compound  symmetry  case  method  remark  result
a-ZrO<sub>2</sub>/largely disordered Mo<sub>3</sub>Tl interface, interfacial oxygen 4.5 nm⁻²  -  -  ML-DFT-r2SCAN  a learned potential made the glass; this method failed a lab check  effective metal work function 4.38 eV
amorphous Si42Al38Sc20 oxide  -  -  an ML model of a learned potential  -  mass density 2.71 g/cc
AlGaCu<sub>4</sub>W<sub>2</sub>O<sub>12</sub>  R3, No. 146  -  ML-DFT-HSE06  -  estimated energy band gap 1.38 eV
SrMgTe<sub>2</sub>(01-18) surface  R-3m, No. 166  -  ML-r²SCAN+rVV10  -  valence band maximum below the vacuum level 4.82 eV
SiTe2  Ibam  (101) surface, from the bulk band edges  ML-r²SCAN+rVV10  -  valence band maximum below the vacuum level 5.28 eV
Sr2UP3  C2/m, #12  -  ML-HSEsol  -  total (electronic + ionic) dielectric constant 22.4
Al<sub>12</sub>Zn<sub>2</sub>Ni<sub>2</sub>Pt<sub>15</sub>Rh<sub>3</sub>  P4/mmm, No. 123  -  ML-DFT-r2SCAN  -  ħω_p 3.87 eV
Ni<sub>3</sub>Nb<sub>5</sub>(001) surface  P4/mmm, No. 123  -  ML-DFT-r2SCAN  -  E<sub>vac</sub> − E<sub>F</sub> 4.55 eV
interface of InAlP (In content 18.75%) with ZnS on a (110) AlAs<sub>0.4375</sub>P<sub>0.5625</sub> substrate  -  -  ML-HSE06 + spin-orbit coupling  this method failed a lab check  valence band discontinuity ΔE<sub>v</sub> (positive if higher in the first layer) 0.67 eV
KRb2Hf3Ag9S12  P-43m  -  ML-DFT-HSE06  -  estimated energy band gap 2.47 eV
CsCaTbBr6  R-3m  Ca and Tb on each other's sites, charge: 0  ML-r²SCAN+rVV10  -  ΔE for site exchange of a nearby atom pair 0.37 eV
C<sub>18</sub>H<sub>20</sub>Sb<sub>6</sub>Ta<sub>6</sub>  P-1, No. 2  -  ML-r²SCAN+rVV10  -  effective mass of electrons 1.65 m₀
Fe3Cu4Zn2  C2/m  -  ML-DFT-r2SCAN  -  E<sub>form</sub> 0.02 eV per atom
BaAl<sub>2</sub>TeO<sub>6</sub>(110) surface  C2/c, No. 15  -  ML-r²SCAN+rVV10  -  valence band maximum below the vacuum level 5.81 eV
Fe2O3  C2/m  (001) surface  an ML model of the study of adsorption in HSE06 (starting from r²SCAN+rVV10's structures)  -  ΔE<sub>ads</sub>(CO) at the HSE06 level -0.27 eV
a-Al<sub>2</sub>O<sub>3</sub>/GaNb interface  -  -  ML-DFT-r2SCAN  a learned potential made the glass  W<sub>sep</sub> (unrelaxed) 0.88 J m⁻²
RbAlNbF<sub>6</sub>  Imma, No. 74  -  ML-DFT-HSE06  -  estimated energy band gap 2.43 eV
TiTe on SiGe(001)  -  -  ML-r²SCAN with HSE06 band edges  this method failed a lab check  electron Schottky barrier 0.58 eV
ZrSe<sub>3</sub>(001) on an InP(100) substrate, coincidence cell 2  -  -  ML-r²SCAN+rVV10 with HSE06 band edges  -  valence band discontinuity ΔE<sub>v</sub> (positive if higher in the film) -0.40 eV
bcc elemental ruthenium  -  Ga as a dilute alloying solute  ML-DFT-r2SCAN  -  enthalpy of solution from the pure element -0.50 eV
amorphous Si85Ge8Ag7 oxide  -  -  ML-DFT-r2SCAN  a learned potential made the glass  ε<sub>s</sub> 4.38
a-SnO<sub>2</sub>-Ga<sub>2</sub>O<sub>3</sub>-SiO<sub>2</sub> (20.5 mol% Ga<sub>2</sub>O<sub>3</sub> and 6 mol% SiO<sub>2</sub>, balance SnO<sub>2</sub>)  -  -  ML-r²SCAN+rVV10  a learned potential made the glass  Young's modulus 127 GPa
Ta<sub>2</sub>Pd<sub>3</sub>Se<sub>8</sub>  Pbam, No. 55  substitutional fluorine on the selenium site  ML-DFT-HSE06  further charges may be stable  (0/+) CTL above the VBM 0.72 eV
interface of AlGaAs (Al content 25%) with Hg<sub>0.375</sub>Zn<sub>0.625</sub>S<sub>0.6875</sub>Se<sub>0.25</sub>Te<sub>0.0625</sub> on a (001) ZnSe substrate  -  -  ML-HSE06 + spin-orbit coupling  this method failed a lab check  valence band discontinuity ΔE<sub>v</sub> (positive if higher in the first layer) 0.59 eV